compound & space group & theory & static dielectric constant \\
\hline
C14H10BrNO2 & Cc & ML-r2SCAN+rVV10 and HSE06 & 3.99 \\
Sr2CuO2Cl & R-3m & ML-r²SCAN & 7.2 \\
BaCo(CaO4)2 & R-3 & ML-r2SCAN+U and HSE06 & 13.3 \\
MgAl2TeS3 & P1 & ML-r2SCAN and r2SCAN+rVV10 & 7.4 \\
SrB2O4 & Pccn & ML-r²SCAN & 6.7 \\
BaGeS3 & I4/m & ML-r2SCAN and PBEsol+U & 12.6 \\
Zn2In2S5 & P21 & ML-r2SCANh & 8.9 \\
Zn2InGa3Te8 & I-4 & ML-r2SCAN+rVV10 & 11.9 \\
CsTlMgSnO4 & R3c & ML-r2SCAN and HSE06 & 10.9 \\
Na4AgAuAs2 & C2/m & ML-r²SCAN & 18.1 \\
Ba5Sn2N6 & C2/c & ML-r²SCAN & 29.9 \\
Cs3K2NaSi3Te3S6 & C2 & ML-r2SCAN and r2SCAN+rVV10 & 7.0 \\
Ga5P3Se3 & Pmm2 & ML-r2SCAN and r2SCAN+rVV10 & 11.1 \\
LaAlTe3 & Cc & ML-r2SCANh & 15.6 \\
NiN2O2F4 & P-1 & ML-r2SCAN and HSE06 & 4.47 \\
LiAl2GaSbTe3 & Pmc21 & ML-r2SCAN+rVV10 & 9.9 \\
BaMgGeO4 & Pnma & ML-r²SCAN & 10.9 \\
Ba2NiWO6 & I4/mmm & ML-r2SCAN and HSE06 & 19.9 \\
ScNiCl5 & Aem2 & ML-r2SCAN+U and HSE06 & 6.06 \\
LiScTi2O6 & R-3 & ML-PBE0 & 27.0 \\
Rb2ReOCl5 & I4mm & ML-r²SCAN & 5.74 \\
Sr5SiIr2O12 & R-3c & ML-r2SCAN and HSE06 & 17.3 \\
SrMn2As2 & I4/mmm & ML-r2SCAN and HSE06 & 21.8 \\
BaMnTeO6 & P312 & ML-r2SCAN+U and HSE06 & 10.8 \\